Formula & Space group & Functional & Density of states at the Fermi level [per eV per atom] \\
\hline
Ti2Te2In & I4/mmm & ML-r2SCAN meta-GGA & 0.49 \\
Au$_{5}$PdS$_{8}$ & F-43m & ML-r2SCAN meta-GGA & 0.52 \\